An Al_Si center in tetragonal Ga₂MgN₄Si (No. 121) was studied in ML-r²SCAN with HSE06 band edges (remark: further charges may be stable), where its transition level above valence band (0/-1) equals 0.86 eV.
Within ML-r²SCAN with HSE06 band edges, a Mg_Al center in orthorhombic Al₄Mg₂O₁₈Si₅ (No. 66) (remark: further charges may be stable) is found to have a transition level above valence band (0/-1) of 2.09 eV.
Within ML-r²SCAN with HSE06 band edges, Sn vacancy in SnGeO3 (C2/c) (remark: further charges may be stable) is found to have a transition level above valence band (0/-1) of 0.46 eV.
Within ML-r²SCAN with HSE06 band edges, a N_O center in tetragonal GeO₅Sr₃ (No. 130) (remark: further charges may be stable) is found to have a transition level above valence band (0/-1) of 1.48 eV.